A fitted model's guesses for materials that may not exist (not calculations).

With ML-HSE06, we obtain for In_{i} in ordered Ga0.2In0.8P in Imm2 (remark: further charges may be stable) a transition level above valence band (+1/0) of 1.54 eV.

With ML-r2SCAN, we obtain for Ni9PdV2 in I-43m a bulk modulus of 226 GPa.